Compound; Space group; Case; Theory; Remark; Result
Cu₃VSe₄ (110) covered by MgO (100); -; -; ML-r2SCAN+rVV10 with HSE06 band edges; -; VBO (MgO − Cu₃VSe₄) -2.07 eV
CoMnPoH₆; P4₂nm; -; ML-r2SCAN+U; -; E_form -0.01 eV/atom
Si₅O(PO₄)₆; R3̄; Nb substitutional on Si (NbSi); ML-DD-RSH-CAM; further charges may be stable; (+1/0) level relative to the valence band maximum 5.26 eV
SrZrTe₂Se(101̄0) slab; P3; from the bulk band edges; ML-DFT (r2SCAN); -; ionization potential (IP) 4.93 eV
C18H19BrO2; P21; (10-3) surface; ML-DFT (r2SCAN); -; specific surface energy 0.04 J m-2
Rb₂Sn₂Mo₂O₇; P3̄m1; -; ML-DFT (r2SCAN); -; r2SCAN high-frequency relative permittivity 4.08
Sr4ZrHf3O12; P4/mmm; -; ML-DFT (r2SCAN); -; mh 2.17 mₑ
Ba3SrAg8Sn4Te16; P212121; -; ML-DD-r2SCANH with spin-orbit coupling; -; estimated band gap Eg 1.01 eV